Machine-learning estimates, not calculations

Ti3Se4(10-10) on a Nb5Te4(100) substrate; surrogate r2SCAN+rVV10; work of separation: 1.2 J/m²
PdCu3(100) on a LiCl(100) substrate; surrogate r2SCAN+rVV10 (remark: this method failed a lab check: work of separation); work of separation: 0.5 J/m²
NiAl(110) on an ilmenite-type CaSnO3(01-12) substrate; surrogate r2SCAN+rVV10 (remark: this method failed a lab check: work of separation); work of separation: 1.4 J/m²
TbTe(100) on a PrMg(100) substrate; surrogate r2SCAN+rVV10; work of separation: 1.3 J/m²
Fe(110)/GeO2(110) (rutile type); surrogate r2SCAN+rVV10 (remark: this method failed a lab check: a work of adhesion's change between two substrates); work of separation: 1.9 J/m²
MoGe2(100) on a BaI2(001) substrate; surrogate r2SCAN+rVV10 (remark: this method failed a lab check: work of separation); work of separation: 0.6 J/m²
Y6WO12(10-11) on a CaCl2(010) substrate; surrogate r2SCAN+rVV10; work of separation: 1 J/m²
ZrGeTe4(010) on a SnO(001) substrate; surrogate r2SCAN+rVV10; work of separation: 0.3 J/m²
Dy(0001) on a SmSI(0001) substrate; surrogate r2SCAN+rVV10 (remark: this method failed a lab check: work of separation); work of separation: 0.9 J/m²
Sr(111) on Si-ended La2SiO5(010) (X1 oxyorthosilicate structure); surrogate r2SCAN+rVV10 (remark: this method failed a lab check: a work of adhesion's change between two substrates); work of separation: 0.8 J/m²
Fm-3m Cu(111) on P63/mmc Pm(0001); surrogate r2SCAN+rVV10; work of separation: 2.8 J/m²
Nb3S4(11-20) on a LaPb3(100) substrate; surrogate r2SCAN+rVV10; work of separation: 1.3 J/m²